Estimates from a network trained on simulations (not first-principles results):

With ML-r²SCAN, we obtain for amorphous Ta52Ga26Fe22 oxide (remark: a learned potential made the glass) a static relative permittivity ε_r of 15.3.
With ML-r2SCAN+rVV10 with HSE06 band edges, we obtain for C2/m Zn₂V₂O₇ (110) covered by R-3c LaAlO₃ (0001) a VBO (LaAlO₃ − Zn₂V₂O₇) of 0.05 eV.
Calculations on a-Ti₃₅.₃Al₇.₂O₉.₈N₄₇.₇ with ML-r²SCAN (remark: a learned potential made the glass) yield a static relative permittivity ε_r of 30.3.
With ML-r2SCAN with HSE06 band edges, we obtain for a Ti-for-Nb substitution (Ti_Nb) in NbCaSbO₆ (space group P-31c, #163) (growth conditions giving the lowest defect formation energy) (remark: further charges may be stable) a formation energy ΔE_f with the Fermi level at the center of the bandgap of 0.33 eV.